Estimated by a model fitted to DFT

* Cu3Au-type PaIr₃ (111)/rhombohedral PtTe (0001) stack: ML-predicted r2SCAN+rVV10 work of separation 2.13 J/m²
* Pmmn TaNi3(010) on I4/mmm NbPd3(001): ML-predicted r2SCAN+rVV10 work of separation 4.87 J/m²
* cubic RhSi (110)/cubic Pd₃Sn (110) stack: ML-predicted r2SCAN+rVV10 work of separation 3.16 J/m²
* orthorhombic TiGe₂ (010)/rhombohedral ZnPdF₆ (0001) stack: ML-predicted r2SCAN+rVV10 (remark: this method failed a lab check: work of separation) work of separation 3.49 J/m²
* rhombohedral LiPb (101̄1)/cubic NbC (100) stack: ML-predicted r2SCAN+rVV10 work of separation 1.29 J/m²
* face-centered cubic Ni (100)/cubic MnO (100) stack: ML-predicted r2SCAN+rVV10 (remark: this method failed a lab check: work of separation) work of separation 1.6 J/m²
* cubic LuRh₂ (100)/cubic Si (100) stack: ML-predicted r2SCAN+rVV10 (remark: this method failed a lab check: work of separation) work of separation 4.73 J/m²
* tetragonal TiAl (110)/hexagonal KSnAs (101̄0) stack: ML-predicted r2SCAN+rVV10 (remark: this method failed a lab check: work of separation) work of separation 1.49 J/m²
* P4/nmm Ba2OTe(001) on R-3m RbTmO2(0001): ML-predicted r2SCAN+rVV10 work of separation 0.27 J/m²
* hexagonal Ti₃Se₄ (101̄0)/tetragonal CuInSe₂ (110) stack: ML-predicted r2SCAN+rVV10 (remark: this method failed a lab check: work of separation) work of separation 1 J/m²
* hexagonal Zr₅Ge₃ (101̄0)/rock-salt ThP (100) stack: ML-predicted r2SCAN+rVV10 work of separation 2.52 J/m²
* P-3m1 Co2AlSi2(01-11) on I4/mcm Co2B(211): ML-predicted r2SCAN+rVV10 work of separation 3.84 J/m²